CaIn2Se4 in #97 by ML-r2SCAN+rVV10 → Poisson's ratio ν 0.31
HfIn4C4 in #164 by ML-r2SCAN meta-GGA → Poisson's ratio ν 0.26
CeZnAgPd6Pt6 in #1 by ML-r2SCAN meta-GGA → Poisson's ratio ν 0.37
Zn3Se2S2 in #2 by ML-r2SCAN meta-GGA → Poisson's ratio ν 0.29
Ca2LaRh in #62 by ML-r2SCAN meta-GGA → Poisson's ratio ν 0.29
TbNiH3 in Pm-3m by ML-r2SCAN meta-GGA → Poisson's ratio ν 0.28
Sr2Cu in #12 by ML-r2SCAN meta-GGA → Poisson's ratio ν 0.26
ScLa6In in P63/mmc by ML-r2SCAN meta-GGA → Poisson's ratio ν 0.27
Mn3Al2InFe3Ir3 in #216 by ML-r2SCAN meta-GGA → Poisson's ratio ν 0.32
Mn3SiNi3GeO12 in #15 by ML-r2SCAN+U → Poisson's ratio ν 0.30
Sr6Mg2P in #225 by ML-r2SCAN meta-GGA → Poisson's ratio ν 0.29
Ba3Tb3Mg2Cd2Si2 in P-3m1 by ML-r2SCAN meta-GGA → Poisson's ratio ν 0.27
Na2ZnBr4 in #62 by ML-r2SCAN meta-GGA → Poisson's ratio ν 0.31
Ca3Mn2Al7Sn3Au22 in #59 by ML-r2SCAN meta-GGA → Poisson's ratio ν 0.37
Nb6VIn8Cu2 in #28 by ML-r2SCAN meta-GGA → Poisson's ratio ν 0.28
Cu6Fe2GeS8 in #115 by ML-r2SCAN meta-GGA → Poisson's ratio ν 0.32